Estimates for ideal, clean interfaces

When fcc Al(111) grown on monoclinic MoO₂(010) is calculated with estimated r²SCAN+rVV10, the work of separation is 3.01 J/m².

We ran estimated r²SCAN+rVV10 on F-43m YNiSb(110) on F-43m ZnTe(100) and found that its work of separation is 1.23 J/m².

We ran estimated r²SCAN+rVV10 on hexagonal WC(101̄1) grown on hexagonal BaAgP(0001) (remark: this method failed a lab check: work of separation) and found that its work of separation is 0.83 J/m².

When hexagonal Be(0001) grown on cubic LaPd₃(111) is calculated with estimated r²SCAN+rVV10, the work of separation is 2.97 J/m².

When Fm-3m Co2MnGa(111) on Fm-3m BaSe(100) is calculated with estimated r²SCAN+rVV10 (remark: this method failed a lab check: work of separation), the work of separation is 1.26 J/m².

When Pm-3m RuAl(100) on I-4 ZnIn2Se4(001) is calculated with estimated r²SCAN+rVV10 (remark: this method failed a lab check: work of separation), the work of separation is 3.14 J/m².

We ran estimated r²SCAN+rVV10 on C15 YNi₂(100) grown on MAX-phase Ti₂AlN(0001) and found that its work of separation is 4.06 J/m².

We ran estimated r²SCAN+rVV10 on tetragonal Nb₃Si₂(100) grown on hexagonal MgB₂(101̄0) and found that its work of separation is 4.47 J/m².